ML-HSE06 predicts that AsLi2NaS4 (space group I-42m, tetragonal) has an estimated VBM–CBM gap of 3.0 eV.

ML-r2SCAN gives AlGa14Zn (space group Amm2, orthorhombic) an estimated VBM–CBM gap of 0.0 eV.